Pd9Fe5Zn2Mn2 (I-42m) was studied in ML-r2SCAN, where its lowest plasmon equals 10 eV.